Calculated results with some random noise added

## orthorhombic HfO$_{2}$ in Pca2$_{1}$, (Sc$_{Hf}$–Ti$_{Hf}$) defect complex
approximate HSE06 results
remark: the host may rearrange around Sc_Hf–Ti_Hf(+1); the host may rearrange around Sc_Hf(+1)
binding energy (positive if they attract) (Sc_Hf(+1) + Ti_Hf(0) → Sc_Hf–Ti_Hf(+1)): -0.06 eV